Q: What does ML-HSE06 + SOC give for the Ga₀.₅₆₂₅Al₀.₄₃₇₅As/Al₀.₈₁₂₅In₀.₁₈₇₅P heterojunction on GaAs(110) (remark: this method failed a lab check)?
A: The hole barrier from the first layer into the second is 0.62 eV.

Task: estimate the ML-HSE06 + SOC result for the Al₀.₈₇₅Ga₀.₁₂₅As₀.₅P₀.₅/Ga₀.₁₈₇₅Al₀.₈₁₂₅As heterojunction on Si₀.₂₅Ge₀.₇₅(001) (remark: this method failed a lab check).
Answer: hole barrier from the first layer into the second -0.25 eV

Task: estimate the ML-HSE06 + SOC result for the AlAs/AlP₀.₁₂₅As₀.₈₇₅ heterojunction on InP(001) (remark: this method failed a lab check).
Answer: hole barrier from the first layer into the second 0.02 eV

Task: estimate the ML-HSE06 + SOC result for the Cd₀.₅₆₂₅Zn₀.₄₃₇₅Se/Mg₀.₆₈₇₅Cd₀.₃₁₂₅Se heterojunction on Zn₀.₄₃₇₅Cd₀.₅₆₂₅Se(001) (remark: this method failed a lab check).
Answer: hole barrier from the first layer into the second 0.51 eV

Q: What does ML-HSE06 + SOC give for the Ga₀.₄₃₇₅Al₀.₅₆₂₅N/In₀.₁₈₇₅Al₀.₂₅Ga₀.₅₆₂₅N heterojunction on In₀.₃₁₂₅Al₀.₆₈₇₅N(0001) (remark: this method failed a lab check)?
A: The hole barrier from the first layer into the second is -0.19 eV.

Q: What does ML-HSE06 + SOC give for the Ga₀.₀₆₂₅Al₀.₉₃₇₅Sb/GaSb₀.₈₁₂₅As₀.₁₈₇₅ heterojunction on AlSb(110) (remark: this method failed a lab check)?
A: The hole barrier from the first layer into the second is -0.43 eV.

Task: estimate the ML-HSE06 + SOC result for the Hg₀.₃₇₅Cd₀.₀₆₂₅Mg₀.₅₆₂₅S/In₀.₀₆₂₅Al₀.₈₇₅Ga₀.₀₆₂₅As heterojunction on In₀.₈₁₂₅Ga₀.₁₈₇₅P(001) (remark: this method failed a lab check).
Answer: hole barrier from the first layer into the second -1.17 eV

Q: What does ML-HSE06 + SOC give for the In₀.₅Al₀.₃₁₂₅Ga₀.₁₈₇₅As/In₀.₂₅Al₀.₀₆₂₅Ga₀.₆₈₇₅As heterojunction on InP(001) (remark: this method failed a lab check)?
A: The hole barrier from the first layer into the second is -0.23 eV.

Q: What does ML-HSE06 + SOC give for the In₀.₅₆₂₅Al₀.₀₆₂₅Ga₀.₃₇₅As/In₀.₆₈₇₅Ga₀.₃₁₂₅As₀.₆₈₇₅P₀.₃₁₂₅ heterojunction on GaAs(001) (remark: this method failed a lab check)?
A: The hole barrier from the first layer into the second is 0.09 eV.

Q: What does ML-HSE06 + SOC give for the In₀.₃₇₅Al₀.₁₈₇₅Ga₀.₄₃₇₅As/Ga₀.₅In₀.₅Sb heterojunction on GaSb(001) (remark: this method failed a lab check)?
A: The hole barrier from the first layer into the second is -0.63 eV.

Task: estimate the ML-HSE06 + SOC result for the CdSe₀.₅₆₂₅S₀.₄₃₇₅/Al₀.₉₃₇₅In₀.₀₆₂₅Sb heterojunction on GaSb(001) (remark: this method failed a lab check).
Answer: hole barrier from the first layer into the second -1.35 eV

Q: What does ML-HSE06 + SOC give for the In₀.₅₆₂₅Ga₀.₄₃₇₅As₀.₈₇₅P₀.₁₂₅/GaSb₀.₄₃₇₅As₀.₅₆₂₅ heterojunction on InP(001) (remark: this method failed a lab check)?
A: The hole barrier from the first layer into the second is -0.38 eV.

Task: estimate the ML-HSE06 + SOC result for the Ga₀.₅In₀.₅P/In₀.₁₈₇₅Ga₀.₈₁₂₅As₀.₇₅Sb₀.₂₅ heterojunction on GaAs₀.₅P₀.₅(001) (remark: this method failed a lab check).
Answer: hole barrier from the first layer into the second -0.98 eV

Q: What does ML-HSE06 + SOC give for the Cd₀.₈₁₂₅Hg₀.₁₈₇₅S/Ga₀.₂₅In₀.₇₅As heterojunction on InP(001) (remark: this method failed a lab check)?
A: The hole barrier from the first layer into the second is -1.22 eV.

Task: estimate the ML-HSE06 + SOC result for the Ga₀.₇₅In₀.₂₅P/Ga₀.₆₂₅Al₀.₃₇₅P heterojunction on AlP(001) (remark: this method failed a lab check).
Answer: hole barrier from the first layer into the second 0.32 eV

Q: What does ML-HSE06 + SOC give for the ZnTe/In₀.₀₆₂₅Al₀.₃₁₂₅Ga₀.₆₂₅As₀.₈₇₅P₀.₁₂₅ heterojunction on Ge(110) (remark: this method failed a lab check)?
A: The hole barrier from the first layer into the second is 0.53 eV.

Q: What does ML-HSE06 + SOC give for the ZnTe₀.₆₈₇₅Se₀.₃₁₂₅/Ga₀.₉₃₇₅In₀.₀₆₂₅As heterojunction on InAs(001) (remark: this method failed a lab check)?
A: The hole barrier from the first layer into the second is -0.47 eV.

Task: estimate the ML-HSE06 + SOC result for the Ga₀.₀₆₂₅In₀.₉₃₇₅As/GaSb₀.₆₈₇₅As₀.₃₁₂₅ heterojunction on In₀.₁₂₅Al₀.₈₇₅Sb(001) (remark: this method failed a lab check).
Answer: hole barrier from the first layer into the second -0.46 eV

Q: What does ML-HSE06 + SOC give for the GaAs/Al₀.₃₇₅Ga₀.₆₂₅As₀.₇₅Sb₀.₂₅ heterojunction on In₀.₁₂₅Ga₀.₈₇₅As(001) (remark: this method failed a lab check)?
A: The hole barrier from the first layer into the second is -0.13 eV.

Q: What does ML-HSE06 + SOC give for the Al₀.₂₅In₀.₇₅P/GaP heterojunction on InP(001) (remark: this method failed a lab check)?
A: The hole barrier from the first layer into the second is -0.45 eV.

Task: estimate the ML-HSE06 + SOC result for InAs/In0.8125Ga0.1875As0.1875P0.8125 on GaAs(001) (remark: this method failed a lab check).
Answer: hole barrier from the first layer into the second 0.55 eV

Q: What does ML-HSE06 + SOC give for the Si/Ge₀.₄₀₆₂₅Si₀.₅₉₃₇₅ heterojunction on Ge(110) (remark: this method failed a lab check)?
A: The hole barrier from the first layer into the second is -0.21 eV.

Q: What does ML-HSE06 + SOC give for the Ga₀.₂₅Al₀.₇₅N/In₀.₀₆₂₅Al₀.₀₆₂₅Ga₀.₈₇₅N heterojunction on ZnO(0001) (remark: this method failed a lab check)?
A: The hole barrier from the first layer into the second is -0.33 eV.

Q: What does ML-HSE06 + SOC give for the AlP₀.₄₃₇₅As₀.₅₆₂₅/Ge₀.₅₉₃₇₅Si₀.₄₀₆₂₅ heterojunction on Si₀.₅Ge₀.₅(001) (remark: this method failed a lab check)?
A: The hole barrier from the first layer into the second is -1.01 eV.

Q: What does ML-HSE06 + SOC give for the GaSb₀.₃₁₂₅As₀.₆₈₇₅/InP heterojunction on GaAs(001) (remark: this method failed a lab check)?
A: The hole barrier from the first layer into the second is 0.76 eV.

Q: What does ML-HSE06 + SOC give for the Al₀.₈₁₂₅In₀.₁₈₇₅N/ZnO heterojunction on GaN(0001) (remark: this method failed a lab check)?
A: The hole barrier from the first layer into the second is -0.39 eV.

Task: estimate the ML-HSE06 + SOC result for Al0.625Ga0.375As/In0.4375Al0.5625As0.375P0.625 on Ge(001) (remark: this method failed a lab check).
Answer: hole barrier from the first layer into the second 0.21 eV

Task: estimate the ML-HSE06 + SOC result for the GaSb₀.₇₅As₀.₂₅/GaAs heterojunction on GaP₀.₀₆₂₅Sb₀.₉₃₇₅(001) (remark: this method failed a lab check).
Answer: hole barrier from the first layer into the second 0.19 eV

Q: What does ML-HSE06 + SOC give for the Zn₀.₆₈₇₅Hg₀.₃₁₂₅Te/ZnTe₀.₇₅S₀.₂₅ heterojunction on InAs(001) (remark: this method failed a lab check)?
A: The hole barrier from the first layer into the second is 0.29 eV.

Task: estimate the ML-HSE06 + SOC result for In0.5Al0.5As/GaSb on GaAs(001) (remark: this method failed a lab check).
Answer: hole barrier from the first layer into the second -1.26 eV

Q: What does ML-HSE06 + SOC give for GaAs0.25Sb0.75/In0.25Ga0.75P on GaAs(001) (remark: this method failed a lab check)?
A: The hole barrier from the first layer into the second is 1.28 eV.

Q: What does ML-HSE06 + SOC give for the In₀.₀₆₂₅Al₀.₇₅Ga₀.₁₈₇₅Sb/InSb₀.₁₈₇₅As₀.₈₁₂₅ heterojunction on InAs(001) (remark: this method failed a lab check)?
A: The hole barrier from the first layer into the second is 0.13 eV.